Neural-network predictions (not simulated directly):

formula & symmetry & system & method & remark & result \\
\hline
Ta3Al2C & P4132 & (221) surface & ML-DFT-r2SCAN & - & workfunction 4.0 eV \\
Sr3La(BO3)3 & R-3, rhombohedral & - & ML-PBE0 & - & estimated bandgap 6.9 eV \\
YAu3Ge & Cmcm & - & ML-DFT-PBEsol & - & estimated bandgap 0.0 eV \\
SrLaGa3O7 & Cmm2, orthorhombic & terbium substituting for gallium (Tb_Ga), optimal growth conditions for forming the defect & ML-r2SCAN with HSE06 band edges & further charges may be stable & formation energy for EF in the middle of the band gap 1.3 eV \\
nickel monophosphide/indium arsenide (110) metal-semiconductor junction & - & - & ML-r2SCAN with HSE06 band edges & this method failed a lab check & Ec − EF at the interface -0.4 eV \\
amorphous Sb28S32Se40 & - & - & ML-r2SCAN+rVV10 & a learned potential made the glass & Young's modulus E 18 GPa \\
amorphous SiO2–HfO2 dielectric stack incorporating a layer of Ge–Zr–O with cation fractions of 50% Ge and 50% Zr & - & - & ML-DFT-r2SCAN & a learned potential made the glass; this method failed a lab check; the HfO2 is largely crystalline & Vth shift -0.08 V \\
a-Pb0.9In0.1O1.95 on top of gallium nitride & - & - & ML-r2SCAN with hybrid band edges & a learned potential made the glass; this method failed a lab check & conduction-band offset ΔEc (barrier for electrons) -0.1 eV \\
MgNb3Se6 & P-3 & - & ML-DFT-r2SCAN & - & K0 62 GPa \\
stack of two Ga2Te5 monolayers & - & - & ML-r2SCAN+rVV10 & this method failed a lab check & work of adhesion (Wad) 0.28 J/m^2 \\
Mn2TiTa2WO12 & P3, trigonal & - & ML-DFT-HSE06 & - & electronic part of the relative permittivity (εel) 4.8 \\
amorphous Al72Si20Hf8 oxynitride with 77% N & - & - & ML-r2SCAN+rVV10 & a learned potential made the glass & Young's modulus E 216 GPa \\